Crystal & Space group & Method & Surface energy [J/m^2] \\
\hline
Au4Si2Y3 (31-1) surface & C2/m, no. 12 & ML-r2SCAN meta-GGA & 1.14 \\
N8NbZr3 (001) surface & Pm, no. 6 & ML-r2SCAN meta-GGA & 1.04 \\